Cu(001) on Nb-ended Nb2AlC(0001) (211 MAX structure); ML-r2SCAN+rVV10 (remark: this method failed a lab check); work of interfacial separation per unit area 4.3 J/m²
interface between Ni (111) and HfC (110); ML-r2SCAN+rVV10 (remark: this method failed a lab check); work of interfacial separation per unit area 4.6 J/m²
interface between Sc (0001) and CaCO₃ (101̄4); ML-r2SCAN+rVV10 (remark: this method failed a lab check); work of interfacial separation per unit area 1.3 J/m²
interface between Ni (001) and V-terminated SrVO₃ (001); ML-r2SCAN+rVV10 (remark: this method failed a lab check); work of interfacial separation per unit area 2.3 J/m²
Ce(111) on VB(101) (CrB structure); ML-r2SCAN+rVV10 (remark: this method failed a lab check); work of interfacial separation per unit area 3.6 J/m²
interface between Al (111) and Sn-terminated CaSnO₃ (010); ML-r2SCAN+rVV10 (remark: this method failed a lab check); work of interfacial separation per unit area 2.2 J/m²
interface between W (110) and TaSi₂ (101̄1); ML-r2SCAN+rVV10 (remark: this method failed a lab check); work of interfacial separation per unit area 4.5 J/m²
interface between NiAl (110) and ScPO₄ (100); ML-r2SCAN+rVV10 (remark: this method failed a lab check); work of interfacial separation per unit area 0.6 J/m²
Ta(110) on SrF2(110) (fluorite structure); ML-r2SCAN+rVV10 (remark: this method failed a lab check); work of interfacial separation per unit area 0.7 J/m²
interface between K (110) and bixbyite-type In₂O₃ (110); ML-r2SCAN+rVV10 (remark: this method failed a lab check); work of interfacial separation per unit area 1.3 J/m²
interface between Re (0001) and Ca-terminated CaSnO₃ (010); ML-r2SCAN+rVV10 (remark: this method failed a lab check); work of interfacial separation per unit area 1.2 J/m²
interface between K (110) and W₅Si₃ (101); ML-r2SCAN+rVV10 (remark: this method failed a lab check); work of interfacial separation per unit area 1.2 J/m²